Estimates for ideal, clean interfaces

ML-predicted r²SCAN+rVV10 run on BaTiF6 (11-20) on top of Cu2SiS3 (010) finished: work of separation = 0.29 J/m2
ML-predicted r²SCAN+rVV10 run on Zr (0001) on top of Ag (111) finished: work of separation = 2.82 J/m2
ML-predicted r²SCAN+rVV10 run on Lu (10-10) on top of ZrAl3 (001) finished: work of separation = 2.98 J/m2
ML-predicted r²SCAN+rVV10 run on Nb2C (011) on top of Fe (100) finished: work of separation = 3.56 J/m2
ML-predicted r²SCAN+rVV10 run on bcc W (111) on top of RbTmO2 (0001) (remark: this method failed a lab check: work of separation) finished: work of separation = 0.42 J/m2
ML-predicted r²SCAN+rVV10 run on TaS3 (10-1) on top of Lu2Si2O7 (110) (remark: this method failed a lab check: work of separation) finished: work of separation = 0.38 J/m2
ML-predicted r²SCAN+rVV10 run on IrO2 (110) on top of BaCu4S3 (010) (remark: this method failed a lab check: work of separation) finished: work of separation = 1.04 J/m2
ML-predicted r²SCAN+rVV10 run on Th (111) on top of Pt (110) finished: work of separation = 5.6 J/m2
ML-predicted r²SCAN+rVV10 run on V3B4 (110) on top of VP (10-10) finished: work of separation = 3.09 J/m2
ML-predicted r²SCAN+rVV10 run on hexagonal NbN (10-12) on top of Al (100) finished: work of separation = 3.35 J/m2
ML-predicted r²SCAN+rVV10 run on Nb3Ge (100) on top of Mo (100) finished: work of separation = 5.08 J/m2
ML-predicted r²SCAN+rVV10 run on Cc Cu2SiS3(010) on Fm-3m Na2Te(110) finished: work of separation = 0.59 J/m2